These calculated values have been blurred a little, so none is exact

[approximate hybrid DFT (HSE06)] low quartz (SiO2), Ge(Si)–S(O) center: binding energy (positive if they attract) (Ge_Si(0) + S_O(+1) → Ge_Si–S_O(+1)) = 0.24 eV
[approximate hybrid DFT (HSE06)] baddeleyite (ZrO2), N(O)–Ti(Zr) center (remark: N_O–Ti_Zr(+7) may not be converged; the host may rearrange around Ti_Zr(+2)): binding energy (positive if they attract) (Fermi level at the host's own trapped hole's level) = 0.63 eV
[approximate hybrid DFT (HSE06)] wurtzite GaN, V(Ga)–H(i) center: binding energy (positive if they attract) (v_Ga(0) + H_i(+1) → v_Ga–H_i(+1)) = 2.47 eV
[approximate hybrid DFT (HSE06)] diamond-cubic Ge (Fd-3m), V(Ge)-mediated Se(Ge) diffusion, q=-2: migration barrier (in all three dimensions) = 0.98 eV
[approximate hybrid DFT (HSE06)] HfZrO4 (Pc), La(Hf)–N(O) center, an ordered alloy: binding energy (positive if they attract) (Fermi level at mid-gap) = -0.25 eV
[approximate hybrid DFT (HSE06)] h-BN (P63/mmc), B on N's site next to Mg on B's site (remark: B_N–Mg_B(-3) has rearranged away from the named sites; B_N–Mg_B(-3) may not be converged): transition level below conduction band (-1/-3) = 0.59 eV
[approximate hybrid DFT (HSE06)] alpha-Al2O3, H(i)–H(i) center (remark: a lower state of H_i–H_i(+3) may be missing): binding energy (positive if they attract) (H_i(+1) + H_i(+1) + h⁺ → H_i–H_i(+3)) = 0.36 eV
[approximate DFT (r2SCAN)] zinc-blende AlAs (F-43m), V(Al)-mediated Sn(Al) diffusion, q=-2: migration barrier (in all three dimensions) = 1.75 eV
[approximate hybrid DFT (HSE06)] cubic BAs (F-43m), C(As)–V(As) center (remark: C_As–v_As(0) can rearrange into a lower defect; v_As(0) can rearrange into a lower defect): binding energy (positive if they attract) (between neutral defects) = 1.45 eV
[approximate hybrid DFT (HSE06)] β-Si3N4 (P6_3/m), interstitial sulfur diffusion, q=0: migration barrier (along [0 0 1]) = 0.14 eV
[approximate hybrid DFT (HSE06)] hexagonal GeO2, Al(Ge)–Hf(Ge) center: transition level above valence band (0/-1) = 1.78 eV
[approximate hybrid DFT (HSE06)] monoclinic HfO2 (P21/c), Sc on Hf's site next to Zr on Hf's site: binding energy (positive if they attract) (between neutral defects) = 0.29 eV
[approximate DFT (r2SCAN)] Cu (Fm-3m), Mg migration by the vacancy mechanism, fcc, on Cu's site, paired with a vacancy of Cu: migration barrier (in all three dimensions) = 1.25 eV
[approximate hybrid DFT (HSE06)] rhombohedral perovskite LaAlO3, Mg(Al)–V(O) center: binding energy (positive if they attract) (Mg_Al(-1) + v_O(+1) → Mg_Al–v_O(0)) = 0.54 eV
[approximate DFT (r2SCAN)] rock-salt TiC (Fm-3m), V(Ti)-mediated Co(Ti) diffusion (remark: The search reached its limit of time before it had tried every likely hop, so a lower path is likelier than usual; The C atoms round a vacancy of Ti can bond to each other in many ways, of which a search meets only some): migration barrier (in all three dimensions) = 5.88 eV
[approximate DFT (r2SCAN)] SiC (P63mc), O migration by the vacancy mechanism, 4H, on Si's site, paired with a vacancy of Si, charge 0, unpaired electrons: 2 (remark: In r2SCAN the search met a form with two or more host atoms on other elements' sites, 5.6 eV under the path's top; The r2SCAN search in 96 sites also met a path whose top is at only about 6.6 eV; If the spin changes on the way, to 0 unpaired electrons, the barrier in r2SCAN could be as low as 5.44 eV; If the spin changes on the way, to 0 unpaired electrons, the barrier in HSE06 could be as low as 5.82 eV, or lower if opposite spins part; In r2SCAN, in the smaller cell, this record's own spin lies at only 6.23 eV at the highest saddle of the path with 0 unpaired electrons): migration barrier (within the (0 0 1) plane) = 7.7 eV
[approximate hybrid DFT (HSE06)] ZB GaAs, Ga(As)–H(i) center: transition level above valence band (0/-1) = 0.97 eV
[approximate hybrid DFT (HSE06)] cubic Sc2O3 (Ia-3), Al on Sc's site next to a vacancy of Sc: transition level above valence band (0/-3) = 2.29 eV
[approximate hybrid DFT (HSE06)] bixbyite In2O3, V(In)–V(O) center: binding energy (positive if they attract) (v_In(-3) + v_O(+2) → v_In–v_O(-1)) = 2.89 eV
[approximate hybrid DFT (HSE06)] rutile TiO2, V(O)–V(Ti) center (remark: sensitive to the host's soft mode; the host may rearrange around v_O–v_Ti(+2); a lower state of v_O–v_Ti(+2) may be missing; the host may rearrange around v_O–v_Ti(+1)): transition level above valence band (+2/+1) = 0.45 eV
[approximate DFT (r2SCAN)] cuprite Cu2O (Pn-3m), interstitial hydrogen diffusion, q=-1 (remark: The lowest form's or the saddle's largest moves, in the smaller cell and then in HSE06, add up to over 0.8 Å, so HSE06's value is less sure): migration barrier (in all three dimensions) = 0.25 eV
[approximate hybrid DFT (HSE06)] zircon (ZrSiO4), N(O)–V(O) center: binding energy (positive if they attract) (N_O(-1) + v_O(0) → N_O–v_O(-1)) = -0.15 eV
[approximate hybrid DFT (HSE06)] HfSiO4 (I4_1/amd), Al(Si)–V(O) center (remark: some electrons of v_O(-3) may be the host's own): binding energy (positive if they attract) (Fermi level at the conduction band's bottom) = -2.17 eV
[approximate DFT (r2SCAN)] orthorhombic Si2N2O (Cmc2_1), interstitial antimony diffusion, q=+1: migration barrier (along [0 0 1]) = 1.36 eV
[approximate hybrid DFT (HSE06)] wurtzite ZnO (P63mc), N on O's site next to N on O's site: binding energy (positive if they attract) (between neutral defects) = -0.2 eV
[approximate hybrid DFT (HSE06)] 2H-MoS2 (P63/mmc), C on S's site next to a vacancy of S: transition level above valence band (0/-1) = 0.47 eV
[approximate hybrid DFT (HSE06)] cubic ZnS, point defect V(S): transition level above valence band (+2/0) = 1.46 eV
[approximate hybrid DFT (HSE06)] zinc-blende InP (F-43m), S on P's site next to a vacancy of In (remark: S_P–v_In(+4) can rearrange into a lower defect; the host may rearrange around S_P–v_In(+4); S_P–v_In(+1) can rearrange into a lower defect; S_P–v_In can rearrange into a lower defect; at or just beyond a band edge in HSE06): transition level above valence band (+4/+1) = 0.04 eV
[approximate hybrid DFT (HSE06)] diamond cubic Si, Au(Si)–Bi(Si) center: binding energy (positive if they attract) (Au_Si(-1) + Bi_Si(0) → Au_Si–Bi_Si(-1)) = 0.44 eV
[approximate DFT (r2SCAN)] bulk 2H-WS2 (P6_3/mmc), interstitial cobalt diffusion, q=+1, unpaired electrons: 2: migration barrier (within the (0 0 1) plane) = 0.81 eV
[approximate DFT (r2SCAN)] rhombohedral LiTaO3 (R3c), interstitial phosphorus diffusion, q=+3: migration barrier (within the (0 0 1) plane) = 3.44 eV